Estimated by a model fitted to DFT

- Fm-3m Na2S(111) on F-43m ZnSe(111)A: ML-r2SCAN+rVV10 work per unit area to separate the interface into two free surfaces 0.58 J m-2
- hexagonal TaB2(10-11) on top of cubic Al(110): ML-r2SCAN+rVV10 work per unit area to separate the interface into two free surfaces 2.14 J m-2
- cubic Th(110) on top of orthorhombic Ca2GeO4(100): ML-r2SCAN+rVV10 (remark: this method failed a lab check: work of separation) work per unit area to separate the interface into two free surfaces 1.42 J m-2
- tetragonal In(110) on top of cubic KCl(100): ML-r2SCAN+rVV10 (remark: this method failed a lab check: work of separation) work per unit area to separate the interface into two free surfaces 0.23 J m-2
- hexagonal Er(0001) on top of monoclinic ZnV2O6(001): ML-r2SCAN+rVV10 (remark: this method failed a lab check: work of separation) work per unit area to separate the interface into two free surfaces 3.5 J m-2
- hexagonal Ti2GaN(0001) on top of cubic LaPb3(111): ML-r2SCAN+rVV10 work per unit area to separate the interface into two free surfaces 2.8 J m-2
- hexagonal ThNi2(0001) on top of cubic InP(111)A: ML-r2SCAN+rVV10 (remark: this method failed a lab check: work of separation) work per unit area to separate the interface into two free surfaces 3.37 J m-2
- hexagonal Co(0001) on top of trigonal Hf2N2S(01-11): ML-r2SCAN+rVV10 (remark: this method failed a lab check: work of separation) work per unit area to separate the interface into two free surfaces 2.13 J m-2
- cubic Pt(111) on top of orthorhombic AgCu2PS4(010): ML-r2SCAN+rVV10 (remark: this method failed a lab check: work of separation) work per unit area to separate the interface into two free surfaces 1.53 J m-2
- hexagonal Sc5Ge3(10-11) on top of rhombohedral RbLuSe2(10-14): ML-r2SCAN+rVV10 (remark: this method failed a lab check: work of separation) work per unit area to separate the interface into two free surfaces 0.97 J m-2